Properties predicted by machine learning (not calculations):

crystal & space group & theory & optical dielectric constant calculated with r2SCAN \\
\hline
PdHf7O16 & Cc, no. 9 & ML-DFT (r2SCAN) & 5.34 \\